Estimates for ideal, clean interfaces

ML-r2SCAN+rVV10 run on rhombohedral Sr₂NI(0001) with a cubic Si(111) overlayer finished: work of separation W_sep = 0.54 J m-2
ML-r2SCAN+rVV10 run on hexagonal Ti₃AlC₂(0001) with a tetragonal YSi₂(103) overlayer finished: work of separation W_sep = 3.58 J m-2
ML-r2SCAN+rVV10 run on Fm-3m Co2MnGa(110) on Pm-3m TaIr3(100) finished: work of separation W_sep = 5.39 J m-2
ML-r2SCAN+rVV10 run on tetragonal Ga₂Te₅(100) with a tetragonal WSi₂(110) overlayer (remark: this method failed a lab check: work of separation) finished: work of separation W_sep = 1.49 J m-2